Output of a DFT surrogate for materials that may not exist (not calculations)

compound, symmetry, case, method, result
BF3, P321, -, ML-HSE, predicted band gap with spin-orbit coupling 9.09 eV
BaTa4O6, "P422, #89", "neutral Va_{Ta} center, Ta-rich chemical potentials", ML-r²SCAN, change of net moment 0.00 μB